Properties predicted by machine learning (not calculations):

Calculations on Ac$_{2}$Ba$_{7}$GaSb$_{7}$ (No. 147) with ML-r²SCAN+rVV10 yield an electron effective mass of 0.70 electron masses.